Rough figures, taken from calculations and perturbed at random

Calculations on the N_O-N_O complex in α-quartz SiO2 with approximate HSE06 (remark: the host may rearrange around N_O–N_O(+3); N_O–N_O(+3) may not be converged; the host may rearrange around N_O–N_O(+2)) yield a thermodynamic charge transition level (+3/+2) from the valence band of 1.37 eV. Calculations on one Si atom in place of a host Ge atom and the N-on-O substitution side by side in quartz-type GeO2 with approximate HSE06 yield a 0/-1 level relative to the VBM of 3.46 eV. Calculations on O at a N site next to substitutional S on the N sublattice in wurtzite AlN (P63mc) with approximate HSE06 yield a +2/0 thermodynamic level (from VBM) of 4.31 eV. With approximate HSE06, we obtain for La interstitial with charge +3 in WSe2 (P63/mmc) (bulk 2H) (remark: r2SCAN's barrier changed by -0.38 eV from the smaller supercell to the larger, so it may not be converged in the cell's size) an energy barrier for diffusion (excluding formation) (within the (0 0 1) plane) of 1.5 eV.